RbSc3InCu5Pt8 (space group P-1) / ML-DFT-PBEsol / estimated band-gap energy: 0.0 eV
amorphous Ti0.78Nb0.09Si0.06Al0.07O2.01 / ML-r2SCAN with HSE06's shift (remark: a learned potential made the glass; this method failed a lab check) / estimated Tauc optical gap: 4.1 eV
amorphous Zn0.4Sn0.32In0.28O1.46 / ML-r2SCAN+rVV10 (remark: a learned potential made the glass) / formation energy: -1.7 eV atom⁻¹
Sr3Al2P4 (space group C2/c), (101) facet / ML-DFT (r2SCAN) / IP: 3.9 eV
Li3N(10-10)/AgTcO4(001) heterostructure / ML-r2SCAN+rVV10 with HSE06 band edges / valence-band offset (Li3N minus AgTcO4): 1.9 eV
amorphous Nb0.14Sb0.26Te0.49Se0.11 / ML-r2SCAN+rVV10 (remark: a learned potential made the glass) / formation energy: -0.2 eV atom⁻¹
BaLaAgS3 (space group Cmcm) / ML-r2SCAN+rVV10 / valence-band hole effective mass: 1.3 mₑ
Ge0.25Si0.75/Ge0.96875Si0.03125 heterojunction (substrate: Si0.875Ge0.125(001)) / ML-HSE06 + spin-orbit coupling (remark: this method failed a lab check) / conduction-band offset (Si0.03125Ge0.96875 minus Si0.75Ge0.25): 0.3 eV
single-layer PtTe2 contacted by Pt(110) / ML-r2SCAN+rVV10 with HSE06 band edges (remark: this method failed a lab check) / Schottky barrier Φn: 1.0 eV
Co6Ge2B (space group Amm2), (011) surface / ML-DFT (r2SCAN) / surface formation energy: 1.6 J/m^2
amorphous In2S48Si44Se6 / ML-r2SCAN+rVV10 (remark: a learned potential made the glass) / formation energy: -0.4 eV atom⁻¹
Na3BeBF8 (space group P-1) / ML-DFT (r2SCAN) / average electron effective mass: 0.7 mₑ
a-HfO2 covered by crystalline Ta3HfC4 / ML-DFT (r2SCAN) (remark: a learned potential made the glass) / unrelaxed work of separation: 2.0 J/m^2
Sc2CrGa (space group I4/mmm) / ML-DFT-PBEsol / ρ(300 K): 72 uOhm cm
ZnAlNOF6 (space group Ima2) / ML-hybrid DFT (HSE06) / estimated band-gap energy: 4.2 eV
Ac5Mg2AlGe2N10 (space group P2_1/c) / ML-r2SCAN+rVV10 / estimated band-gap energy: 2.1 eV
La7SmY21Lu3O48 (space group Pc) / ML-DFT (r2SCAN) / bulk modulus K: 143 GPa
CsRbO (space group I4/mmm), (110) facet, from the bulk band edges / ML-r2SCAN+rVV10 / IP: 2.0 eV
K4Ce3PuSe8 (space group R-3m) / ML-r2SCAN+rVV10 / valence-band hole effective mass: 24 mₑ
Li16Sb8PdO4(PO4)7 (space group P1), (001) facet / ML-DFT (r2SCAN) / surface formation energy: 0.3 J/m^2
Cu2MgPtO4 (space group Cmmm) / ML-hybrid DFT (HSE06) / optical permittivity ε_opt: 5.6
La6Mg2CoIr3O18 (space group P2_1/c), (100) facet / ML-DFT (r2SCAN) / surface formation energy: 1.4 J/m^2
single-layer Bi2Se3 contacted by CoSi2(110) / ML-r2SCAN+rVV10 / unrelaxed work of separation W_sep: 1.5 J/m^2
CaVSi2N2 (space group Cmcm), neutral nitrogen vacancy (Vac_N), N-rich / ML-r2SCAN+rVV10 / defect formation enthalpy ΔHf: 3.1 eV
LiNi3O4 (space group I4_1) / ML-r2SCAN+U / bulk modulus K: 172 GPa
EuFeCu3Cl6O21 (space group P2_1) / ML-r2SCAN+U+rVV10 / valence-band hole effective mass: 13 mₑ
single-layer Sb2Te3 contacted by Td-MoTe2 / ML-r2SCAN+rVV10 / unrelaxed work of separation W_sep: 0.3 J/m^2
In0.1875Al0.8125As/GaAs0.3125P0.6875 on InP(001) / ML-HSE06 + spin-orbit coupling (remark: this method failed a lab check) / conduction-band offset (GaAs0.3125P0.6875 minus In0.1875Al0.8125As): -0.3 eV
amorphous W57Zr19Mo15Cu9 / ML-DFT (r2SCAN) (remark: a learned potential made the glass; the modulus is about 15% above a fully relaxed glass's) / E-modulus: 151 GPa
Ca2GaSiN (space group P4/mmm) / ML-DFT (r2SCAN) / shear modulus: 56 GPa
Ge0.4375Si0.5625/Al0.5625Ga0.4375As0.9375P0.0625 heterojunction (substrate: GaAs(001)) / ML-HSE06 + spin-orbit coupling (remark: this method failed a lab check) / conduction-band offset (Al0.5625Ga0.4375As0.9375P0.0625 minus Si0.5625Ge0.4375): 0.5 eV
Pt alloyed with Zr (T = 600 K) / ML-DFT (r2SCAN) / grain boundary segregation free energy: -0.2 eV